Properties predicted by machine learning (not simulated directly).

Crystal; Space group; Method; Mean interband ε2 from 800 to 2500 nm
CaLaNbS3; P21/m; ML-r²SCAN; 9
Cu2EuTe6; I4mm; ML-r2SCAN+rVV10; 29
Sc6SiTe5; C2/m; ML-r2SCAN+rVV10; 10
Ag3Au3GaSn6; P-1; ML-r²SCAN; 66